Formula	Symmetry	Theory	Cohesive energy E_c [eV atom⁻¹]
Sr2ZrO4	Pbam	ML-DFT (r2SCAN)	6.33
GaGeF₇	P2₁, No. 4	ML-DFT (r2SCAN)	4.18
LaAuPd₂Sn	I4mm, No. 107	ML-DFT (r2SCAN)	4.50
MnCo₃As₄	Pm, No. 6	ML-r2SCAN+rVV10	4.09